Properties predicted by machine learning for real and hypothetical materials (not simulated directly)

## Pt(001) on Mg2SiO4(100) (olivine structure)
ML-r²SCAN+rVV10 with HSE06 band edges results
Schottky barrier to the conduction band: 4.1 eV

## orthorhombic perovskite-structured LaGaO3(010)/Pd(001) interface
ML-r²SCAN+rVV10 with HSE06 band edges results
Schottky barrier to the conduction band: 3.4 eV

## Rh(111) on B2O3(01−11) (trigonal boria structure)
ML-r²SCAN+rVV10 with HSE06 band edges results
Schottky barrier to the conduction band: 3.6 eV

## scheelite-structured BaWO4(101)/Pd(001) interface
ML-r²SCAN+rVV10 with HSE06 band edges results
Schottky barrier to the conduction band: 3.0 eV

## rutile-structured MgF2(100)/Na(110) interface
ML-r²SCAN+rVV10 with HSE06 band edges results
Schottky barrier to the conduction band: 1.2 eV

## zircon-structured YPO4(100)/Ir(111) interface
ML-r²SCAN+rVV10 with HSE06 band edges results
Schottky barrier to the conduction band: 4.2 eV

## orthorhombic perovskite-structured YAlO3(001)/Mo(110) interface
ML-r²SCAN+rVV10 with HSE06 band edges results
Schottky barrier to the conduction band: 3.0 eV

## Nb(110) on Sc2Si2O7(111) (thortveitite structure)
ML-r²SCAN+rVV10 with HSE06 band edges results
Schottky barrier to the conduction band: 1.8 eV

## lithiophosphate-structured Li3PO4(010)/Fe(110) interface
ML-r²SCAN+rVV10 with HSE06 band edges results
Schottky barrier to the conduction band: 3.9 eV

## rutile-structured SnO2(110)/Ta(110) interface
ML-r²SCAN+rVV10 with HSE06 band edges results
Schottky barrier to the conduction band: -0.5 eV

## Cr(110) on SnO2(100) (rutile structure)
ML-r²SCAN+rVV10 with HSE06 band edges results
Schottky barrier to the conduction band: -0.5 eV

## orthorhombic perovskite-structured LaScO3(100)/CuZn(110) interface
ML-r²SCAN+rVV10 with HSE06 band edges results
Schottky barrier to the conduction band: 2.5 eV

## BaO-terminated cubic perovskite-structured BaZrO3(001)/CoAl(110) interface
ML-r²SCAN+rVV10 with HSE06 band edges results
Schottky barrier to the conduction band: 1.9 eV

## olivine-structured BeAl2O4(100)/Zr(0001) interface
ML-r²SCAN+rVV10 with HSE06 band edges results
Schottky barrier to the conduction band: 4.1 eV

## In(101) on La-ended La2SiO5(010) (X1 oxyorthosilicate structure)
ML-r²SCAN+rVV10 with HSE06 band edges results
Schottky barrier to the conduction band: 2.1 eV

## La-terminated X1 oxyorthosilicate-structured La2SiO5(010)/Na(110) interface
ML-r²SCAN+rVV10 with HSE06 band edges results
Schottky barrier to the conduction band: 1.3 eV

## antifluorite-structured Na2O(110)/AgMg(110) interface
ML-r²SCAN+rVV10 with HSE06 band edges results
Schottky barrier to the conduction band: 0.4 eV

## scheelite-structured SrMoO4(112)/TiN(001) interface
ML-r²SCAN+rVV10 with HSE06 band edges results
Schottky barrier to the conduction band: 0.5 eV

## valentinite-structured Sb2O3(100)/Cd(0001) interface
ML-r²SCAN+rVV10 with HSE06 band edges results
Schottky barrier to the conduction band: 1.0 eV

## wurtzite-structured BeO(10−10)/Na(110) interface
ML-r²SCAN+rVV10 with HSE06 band edges results
Schottky barrier to the conduction band: 3.8 eV

## rock salt-structured NaF(001)/Pd(001) interface
ML-r²SCAN+rVV10 with HSE06 band edges results
Schottky barrier to the conduction band: 4.5 eV

## thortveitite-structured Y2Si2O7(110)/Cu(001) interface
ML-r²SCAN+rVV10 with HSE06 band edges results
Schottky barrier to the conduction band: 2.4 eV

## β-YF3-structured YF3(111)/La(001) interface
ML-r²SCAN+rVV10 with HSE06 band edges results
Schottky barrier to the conduction band: 2.5 eV

## Ru(0001) on SrO-ended SrTiO3(001) (cubic perovskite structure)
ML-r²SCAN+rVV10 with HSE06 band edges results
Schottky barrier to the conduction band: 1.3 eV

## Cr(110) on Si2N2O(110) (sinoite structure)
ML-r²SCAN+rVV10 with HSE06 band edges results
Schottky barrier to the conduction band: 3.8 eV

## β-YF3-structured YF3(111)/CoAl(110) interface
ML-r²SCAN+rVV10 with HSE06 band edges results
Schottky barrier to the conduction band: 3.8 eV

## lithium niobate-structured LiTaO3(10−10)/Ta(110) interface
ML-r²SCAN+rVV10 with HSE06 band edges results
Schottky barrier to the conduction band: 0.8 eV

## bismite-structured Bi2O3(010)/Pd(001) interface
ML-r²SCAN+rVV10 with HSE06 band edges results
Schottky barrier to the conduction band: 1.6 eV

## baryte-structured BaSO4(100)/In(101) interface
ML-r²SCAN+rVV10 with HSE06 band edges results
Schottky barrier to the conduction band: 2.9 eV

## spinel-structured MgGa2O4(001)/Cu(001) interface
ML-r²SCAN+rVV10 with HSE06 band edges results
Schottky barrier to the conduction band: 1.4 eV

## In2O3(01−12) (corundum type)/Ir(111) interface
ML-r²SCAN+rVV10 with HSE06 band edges results
Schottky barrier to the conduction band: 0.2 eV

## fluorite-structured SrF2(110)/Au(111) interface
ML-r²SCAN+rVV10 with HSE06 band edges results
Schottky barrier to the conduction band: 5.2 eV